Q: What does ML-DFT-PBEsol give for Sc5NbV2Ga10 (Cm)?
A: The electron-phonon resistivity at 300 K is 86 μΩ·cm.